ML estimates for possibly hypothetical materials:

Within ML-DFT-r2SCAN, amorphous Ta81La16Si3 oxide (remark: a learned potential made the glass) is found to have a total dielectric constant (electronic + ionic) of 19.

Within ML-RPBE, the (1 0 1) Ag3RuS8 surface (space group P1) is found to have an E_ads of CO (RPBE) of -0.8 eV.

the (1 0 1) Co2IrO6 surface (space group P4_2/mnm) was studied in ML-DFT-r2SCAN, where its r²SCAN adsorption energy of O equals 2.5 eV.

ScTe2 (space group P4_2/mnm) was studied in ML-PBEsol with spin–orbit coupling, where its room-temperature resistivity equals 45 μΩ·cm.

KAg2SbS4 (space group I-42m) was studied in ML-DD-r²SCANH with spin-orbit coupling, where its predicted band-gap energy equals 1.7 eV.

Within ML-r²SCAN+rVV10, CoSi2 (111) [Fm-3m] on top of BaTiO3 (110) [P4mm] (remark: this method failed a lab check) is found to have a work per unit area to separate the interface into two free surfaces of 1.5 J m⁻².

Within ML-DFT-HSE06, the hydrogen interstitial in TlCd(NO2)3 (space group R3) (remark: further charges may be stable) is found to have a charge-state transition level (+/0) referenced to the VBM of 1.9 eV.

Within ML-DFT-r2SCAN, Dy2MgS4 (space group I-42d) is found to have a shear modulus of 39 GPa.

Within ML-r²SCAN+rVV10 with HSE06 band edges, substitutional fluorine on the sulfur site in Ag2SnTeS2 (space group Imm2) (in the growth that favours it most) (remark: further charges may be stable) is found to have a defect formation energy at mid-gap of 1.0 eV.

Within ML-DFT-r2SCAN, Mg2ZnS3 (space group Imm2) is found to have a K0 of 65 GPa.

the (1 0 -1) C8H6Cl3NO surface (space group Pc) was studied in ML-r²SCAN+rVV10, where its γ_surf equals 0.1 J m⁻².

a Sb3Zn/a-Al2O3 stack was studied in ML-DFT-r2SCAN (remark: a learned potential made the glass), where its unrelaxed Wad equals 0.4 J m⁻².